Machine-learning estimates for known or invented materials (not calculations)

Formula; Space group; System; Functional; Remark; (+/0) charge transition level above the VBM [eV]
La(HSeO3)(SeO3); Cc; O vacancy; ML-DD-RSH-CAM; further charges may be stable; 3.40
orthorhombic Ag12Sb3PS12; Pbam; Mg_Ag; ML-HSE06; further charges may be stable; 1.44
HgCdSeS; R3m; In on Cd's site; ML-r2SCAN+rVV10 with HSE06 band edges; further charges may be stable; 0.65
cubic silver tantalum telluride Ag3TaTe4; P-43m; Vac_Te; ML-HSE06; further charges may be stable; 0.12
monoclinic SbS2; C2; H_S; ML-HSE06; further charges may be stable; 1.07
monoclinic lutetium tungsten nitride LuWN3; P21/m; Lu_i; ML-HSE06; further charges may be stable; 2.33
trigonal AgScP2S6; P-31c; Bi_S; ML-HSE06; further charges may be stable; 0.98